ML estimates for possibly hypothetical materials (not calculations)

Calculations on MgHfGe3O9 (space group P-1) with ML-r2SCAN yield an estimated electronic band gap of 3.53 eV.